Estimates, from a fitted model

Table. ML-estimated refractive index.
Cs₄K₂₁H₇O₁₆ is 1.6
Zn₂Ni₀.₈₅Cu₀.₁₅As₂O₈ [P1̄] is 1.8
Nb0.1Ta0.9BO4 is 2.2
Pb₀.₈Cd₀.₂F₂ is 1.8
KGdH₂S₂O₉ is 1.6
KSc(SO4)2 is 1.6
Tl₃PO₃ is 2.4
Ca₂TiIrO₆ is 1.9
Sr₃Bi₀.₃₃Pb₀.₆₇N is 3.3
Ca₂Ag₂Mo₃O₁₂ is 2.0
Ba₃P₂CrO₉ is 1.8